| formula | space group | theory | result |
|---|---|---|---|
| In2GeF6 | Fm-3m | ML-r²SCAN | effective mass of electrons 0.60 m_0 |
| BaTi(PO4)2(10-10) surface | P3c1, trigonal | ML-r²SCAN | surface energy σ 0.87 J/m² |